F-43m InAs(110) deposited on Pnma SrGd<sub>2</sub>O<sub>4</sub>(100), fit 2 | ML-r2SCAN+rVV10 with HSE06 band edges (remark: 4f levels left out) | ΔE<sub>v</sub> (InAs relative to SrGd<sub>2</sub>O<sub>4</sub>): 1.57 eV
P4<sub>2</sub>/mnm FeF<sub>2</sub>(101) deposited on Fm-3m MgO(100) | ML-r2SCAN+rVV10 with HSE06 band edges | ΔE<sub>v</sub> (FeF<sub>2</sub> relative to MgO): 1.91 eV
R-3 CrCl3(0001) on F-43m SiC(110) | ML-r2SCAN+rVV10 with HSE06 band edges | ΔE<sub>v</sub> (CrCl<sub>3</sub> relative to SiC): -1.89 eV
Cmc2<sub>1</sub> Ge<sub>2</sub>ON<sub>2</sub>(110) deposited on P-3m1 MgI<sub>2</sub>(0001) | ML-r2SCAN+rVV10 with HSE06 band edges | ΔE<sub>v</sub> (Ge<sub>2</sub>ON<sub>2</sub> relative to MgI<sub>2</sub>): -0.61 eV
I-4 ZnAl<sub>2</sub>Te<sub>4</sub>(001) deposited on I-42m Cu<sub>2</sub>WS<sub>4</sub>(001) | ML-r2SCAN+rVV10 with HSE06 band edges | ΔE<sub>v</sub> (ZnAl<sub>2</sub>Te<sub>4</sub> relative to Cu<sub>2</sub>WS<sub>4</sub>): 1.38 eV
P2/c ScTaO<sub>4</sub>(110) deposited on Pm-3m BaSnO<sub>3</sub>(100) | ML-r2SCAN+rVV10 with HSE06 band edges | ΔE<sub>v</sub> (ScTaO<sub>4</sub> relative to BaSnO<sub>3</sub>): -0.55 eV
R-3 ZnPtF<sub>6</sub>(01-12) deposited on I-42d CuBS<sub>2</sub>(103), fit 2 | ML-r2SCAN+rVV10 with HSE06 band edges | ΔE<sub>v</sub> (ZnPtF<sub>6</sub> relative to CuBS<sub>2</sub>): -2.69 eV
potassium hexachloroplatinate (110)/Ca3BN3 (110) interface | ML-r2SCAN+rVV10 with HSE06 band edges | ΔE<sub>v</sub> (K<sub>2</sub>PtCl<sub>6</sub> relative to Ca<sub>3</sub>BN<sub>3</sub>): -2.35 eV
Fd-3m ZnAl<sub>2</sub>O<sub>4</sub>(100) deposited on Fm-3m CaSe(100) | ML-r2SCAN+rVV10 with HSE06 band edges | ΔE<sub>v</sub> (ZnAl<sub>2</sub>O<sub>4</sub> relative to CaSe): -2.62 eV
P63/mmc InGaO3(10-12) on P21/c Sr2B2O5(001) | ML-r2SCAN+rVV10 with HSE06 band edges | ΔE<sub>v</sub> (InGaO<sub>3</sub> relative to Sr<sub>2</sub>B<sub>2</sub>O<sub>5</sub>): -0.51 eV
Fd-3m Si(111) deposited on I-42d CdSiAs<sub>2</sub>(110) | ML-r2SCAN+rVV10 with HSE06 band edges | ΔE<sub>v</sub> (Si relative to CdSiAs<sub>2</sub>): 0.23 eV
Fm-3m K<sub>2</sub>S(110) deposited on P6<sub>3</sub>/mmc BN(0001) | ML-r2SCAN+rVV10 with HSE06 band edges | ΔE<sub>v</sub> (K<sub>2</sub>S relative to BN): 1.91 eV